Machine-learning estimates, not calculations

anatase TiO2, mobile interstitial Ta with charge +5 / ML-estimated r2SCAN / migration enthalpy: 2.29 eV
zinc-blende SiC, Be on C's site next to Bi on Si's site / surrogate HSE06 (remark: shallow levels aren't counted) / energy of the +1/0 transition above the valence band top: 0.58 eV
zinc-blende SiGe [F-43m], first-neighbour pair formed by K on the Ge sublattice and a vacancy on the Si sublattice, an ordered alloy / ML-estimated HSE06 (remark: shallow levels aren't counted) / +1/0 charge-state transition energy above the VBM: 0.24 eV
rutile SnO2, nearest-neighbour configuration of an interstitial Ni atom and Lu on the Sn sublattice / ML-predicted HSE06 (remark: shallow levels aren't counted) / transition level above valence band (+1/0): 2.41 eV
β-Ga2O3 [C2/m], complex of N in place of one O atom and a Ni_i interstitial / ML-predicted HSE06 / pair binding energy at total charge 0: 0.81 eV
wurtzite BeO, substitutional Zr on the Be site adjacent to the Cd_Be substitutional defect / estimated HSE06 / binding energy for Cd_Be(-2) + Zr_Be(-2) → Cd_Be–Zr_Be(-4): 0.31 eV
wurtzite AlN, substitutional Si on the Al site in the first coordination shell of Cr at an interstitial site / ML-predicted HSE06 (remark: shallow levels aren't counted) / E(+2/+1) − E_VBM: 3.04 eV
Al [Fm-3m], O migration by the vacancy mechanism, fcc, on Al's site, paired with a vacancy of Al / ML-r2SCAN / migration barrier: 0.83 eV
wurtzite GaN [P63mc], interstitial N paired with a Na interstitial / ML-estimated HSE06 (remark: shallow levels aren't counted) / transition level above valence band (+1/0): 1.81 eV
monoclinic HfO2, N occupying one O site and one Ni atom in place of a host Hf atom on neighbouring sites / surrogate HSE06 (remark: shallow levels aren't counted) / transition level above valence band (+1/0): 2.38 eV
C [Fd-3m], Na on C's site next to S on C's site / ML-estimated HSE06 (remark: shallow levels aren't counted) / thermodynamic charge transition level (-1/-2) from the valence band: 4.79 eV
InGaZnO4 [P2/m], Be_Zn-Nb_Ga pair, an ordered alloy / ML-estimated HSE06 / complex binding energy with E_F at the conduction band's bottom: 0.2 eV
c-In2O3, Fe atom occupying an In site paired with a vacant O site / ML-HSE06 / binding energy for E_F pinned at mid-gap: 0.23 eV
rock-salt MgO, complex of Be on the Mg sublattice and an extra N atom between lattice sites at nearest-neighbour separation / ML-HSE06 (remark: shallow levels aren't counted) / transition level below conduction band (+3/+2): 5.89 eV
Hf0.5Zr0.5O2 in hafnia's polar orthorhombic form, with Hf and Zr in alternate (001) planes, interstitial Se atom in the 0 charge state / estimated HSE06 / activation energy for migration: 0.94 eV
2H-MoS2 [P63/mmc], Al-on-Mo substitution directly beside In substituting for Mo / surrogate HSE06 / complex binding energy for total charge -3: -0.48 eV
ZnSe [F-43m], +3 state of La atom at an interstitial site, zinc-blende / ML-r2SCAN / rate-limiting migration barrier: 1.28 eV
silicon, Te substituting for Si immediately neighbouring one Pd atom in place of a host Si atom / ML-HSE06 / pair binding energy for a Fermi level at the valence band's top: 0.44 eV
α-Al2O3, Fe on Al's site next to interstitial Ni / ML-estimated HSE06 / binding energy (positive if they attract) (Fermi level at mid-gap): 1.12 eV
alpha-CaF2, complex of Mg in place of one Ca atom and substitutional Se on the F sublattice / ML-predicted HSE06 (remark: shallow levels aren't counted) / position of the 0/-1 level above the VBM: 4.32 eV
ZB InP, Re_In substitution paired with a S_P substitution / ML-predicted HSE06 (remark: shallow levels aren't counted) / transition level above valence band (+3/+2): 0.05 eV
monoclinic ZrO2, Cu on Zr's site next to interstitial O / surrogate HSE06 / binding energy, neutral complex from neutral partners: 1.44 eV
h-BN [P63/mmc], single As atom replacing N adjacent to Mg on the B sublattice / ML-predicted HSE06 (remark: shallow levels aren't counted) / energy of the +4/+3 transition above the valence band top: 0.08 eV
germanium, O_Ge-Si_Ge complex / surrogate HSE06 (remark: shallow levels aren't counted) / thermodynamic +2/+1 level above the valence band: 0.05 eV
ZnS [F-43m], Hf migration by the vacancy mechanism, zinc-blende, on Zn's site, paired with a vacancy of Zn, charge -2 / ML-HSE06 / migration barrier: 1.66 eV
hexagonal La2O3, Ta in interstitial configuration, q = +5 / estimated r2SCAN / rate-limiting migration barrier: 1.82 eV
β-Si3N4, single Be interstitial next to the Si vacancy / surrogate HSE06 (remark: shallow levels aren't counted) / ε(-3/-4) referenced to the valence band edge: 5.61 eV
Si2N2O [Cmc21], nearest-neighbour pair of a single Li interstitial and H at an interstitial site / ML-predicted HSE06 (remark: shallow levels aren't counted) / +2/0 charge-state transition energy above the VBM: 2.65 eV
2H-WS2 [P63/mmc], Cl atom at an interstitial site paired with a Cu_i interstitial / estimated HSE06 / binding energy (positive if they attract) (Fermi level at the conduction band's bottom): 0.65 eV
GaSb-I, extra, interstitial Fe atom beside Ca in place of one Ga atom / ML-HSE06 / binding energy for E_F pinned at the conduction band's bottom: 0.16 eV
α-quartz SiO2, Al_Si substitution next to Ba substituting for Si / ML-predicted HSE06 / E_B (neutral): 1.81 eV
hafnon, HfSiO4, complex of a F_O substitution and magnesium in place of one hafnium atom / surrogate HSE06 (remark: shallow levels aren't counted) / E_C − ε(+1/-1): 6.6 eV